| Formula | Space group | System | Method | Remark | Result |
|---|---|---|---|---|---|
| orthorhombic AgBr4LiMg | Imma | - | ML-r2SCAN+rVV10 | - | incompressibility 32.2 GPa |
| tetragonal Ga2AsP(001) [zincblende (100)]/orthorhombic Sr2SnS4(010) interface | - | - | ML-r2SCAN+rVV10 | this method failed a lab check | separation work 0.84 J m-2 |
| orthorhombic rubidium stannate | Cmce | (001) face | ML-DFT-r2SCAN | - | ionization energy 4.83 eV |
| rhombohedral CdInSSb | R3m | - | ML-r2SCAN+rVV10 | without LO-TO splitting | highest optical phonon frequency at Γ 267 cm-1 |
| interface of InP with AlSb, (001) orientation, at the in-plane lattice constant of ZnTe | - | - | ML-HSE06 with spin–orbit coupling | this method failed a lab check | valence band lineup (InP measured from AlSb) -0.59 eV |
| monoclinic Ge4Se14Y5 | C2/m | - | ML-r2SCAN+rVV10 | - | formation energy from the elements -1.25 eV atom⁻¹ |
| ZrTiCa glass (atomic ratio Zr:Ti:Ca = 70:20:10) | - | - | ML-DFT-r2SCAN | a learned potential made the glass | ρ 5.51 g/cc |
| M-GdNbO4(010) on a bixbyite Dy2O3(110) substrate | - | - | ML-r2SCAN+rVV10 with HSE06 band edges | 4f levels left out | valence band lineup (GdNbO4 measured from Dy2O3) -0.79 eV |
| tetragonal Mn2Ni3 | I4/mmm | (105) face | ML-RPBE | - | E_ads of OH (RPBE) -0.53 eV |
| Ti5Si3/GaP(100) metal-semiconductor junction | - | - | ML-DFT-r2SCAN | - | interface energy 0.29 J m-2 |
| CaPt4Ag | F-43m | - | ML-DFT-r2SCAN | - | shear modulus 69 GPa |
| monoclinic O6SiV2 | P2_1/m | - | ML-DFT-r2SCAN | - | effective mass (holes) 8.1 m₀ |
| orthorhombic AsHO4Ti | Imma | (100) face | ML-DFT-r2SCAN | - | surface formation energy 0.27 J m-2 |
| orthorhombic As4F13Tl | C222_1 | - | ML-GW (G0W0@r2SCAN) | - | estimated electronic band gap 8.29 eV |
| triclinic CsLi4NbO5 | P-1 | (001) face | ML-DFT-r2SCAN | - | surface formation energy 0.37 J m-2 |
| amorphous Si93B7 oxynitride with 42% N | - | - | ML-DFT-r2SCAN | a learned potential made the glass | ε(0) 5.52 |